Estimates, from a fitted model

# ML-estimated highest phonon frequency [cm⁻¹]; ML-estimated bulk modulus [GPa]; ML-estimated room-temperature thermal conductivity [W/(m K)]; ML-estimated Debye θ [K]; ML-estimated shear modulus G [GPa]
SeS2 = 430 11 2.19 164 7.3
CsInN4H8 = 3304 24 1.90 292 14.2
K0.59Na0.41Cl = 188 21 2.97 260 11.3
LaCl3O12 = 1217 38 2.11 290 15.0
SrBa2SeO6 = 755 110 1.74 380 52
NiRe2Cd4O12 = 844 130 1.97 333 48.0
Sr2Ni3O8 = 664 130 5.00 431 50.1
Cs2CaH4 = 1041 15 1.67 209 10.7
ZnCs2GeO4 = 795 53 1.61 255 21.9
Zn2GeSnP4 = 385 76 10.5 396 45.7
Ti2PdCs2 = 336 17 3.34 113 6.9
Li0.92PrSc0.08Ge2 = 342 67 9.5 311 41.5
Hg2KI5 = 195 12 0.323 90.9 5.5
Ni0.85Mg0.15PtO3 = 654 190 7.9 405 75
C12H5F12N5Os = 2825 9 1.74 214 5.4
Zn0.982Cr2.006Al0.0037Sn0.0003O4 = 683 210 8.6 582 81
PbY2Si2 = 351 76 13.5 283 39.9
ClCeN = 608 75 4.03 312 41.5
Sn3ClF5 (space group P21/c) = 460 18 1.08 163 8.6
Rb3Pd2I9 = 197 13 0.60 105 5.0
TaK3Te4 = 237 13 0.79 118 5.6
Al2SiF2 = 519 65 4.63 452 37.4
CrSeBr (chromium selenide bromide) = 294 19 3.70 213 16.7
La6Ga6Fe6PdO28 = 774 140 3.28 425 51